This document contains no calculations or measurements, only machine-learned estimates of what each named method would give. Some random noise has been added.

We consider an interface between Pt₂Si and SiGe(110) containing interstitial fluorine (remark: an idealized interface), for which the estimated r²SCAN interface segregation energy is -0.5 eV.
Estimated r²SCAN predicts the segregation energy (dopant energy at the best interface site minus that inside the semiconductor) for substitutional aluminum at the Si(100) face beneath a layer of AlO₁.₂₉N₀.₁₄ (remark: an idealized interface; a learned potential made the glass) to be -1.3 eV.
Going by estimated HSE06, the capture energy (drop in energy on adding one neutral interstitial to the neutral cluster) for the chlorine interstitial bound to a monovacancy with two B substituted in its first shell in Ge should be 3.5 eV.
The estimated HSE06 value of the binding energy (neutral defects, positive means attraction) for Sr on Si's site next to W on Ge's site in zinc-blende SiGe (F-43m, an ordered alloy) is 1.9 eV.
Here the neutral-interstitial binding energy for the tungsten interstitial trapped by the vacancy-centred N3V cluster in diamond cubic elemental silicon is given by estimated HSE06 as 0.19 eV.
With estimated HSE06, the incremental binding energy (separate cluster and interstitial minus the combined complex, all neutral) for a complex of one vacancy and two Mg on adjoining lattice sites in Ge with an extra vanadium atom between lattice sites attached is 2.4 eV.
Evaluating the pair binding energy (isolated defects minus complex) for neutral pair from neutral constituents for a complex of Na in an interstitial position and H in an interstitial position in cubic ZnS with estimated HSE06 gives about 1.7 eV.
Note on the Zr_i–Zr_Mg center in B1 magnesium oxide: binding energy (positive if they attract) (between neutral defects) with estimated HSE06 is 2.58 eV.
The binding energy (positive if they attract) (between neutral defects) obtained with estimated HSE06 for the Au(i)–W(Ge) complex in rutile germanium(IV) oxide (P42/mnm) is 0.7 eV.
The relaxed separation energy per unit area for the Al(111)/HfSi₂(101) interface after the addition of fluorine at an areal density of 10.0 nm^-2 (remark: this method has passed no lab check, and failed one on pairs that react), according to estimated r²SCAN+rVV10, is 1.3 J m⁻².
The estimated HSE06 data give the pairing energy (neutral pair from neutral constituents, energy released on pairing) for Ca on Ge's site next to Ga on Si's site in zinc-blende SiGe (F-43m, an ordered alloy) as about 0.72 eV.
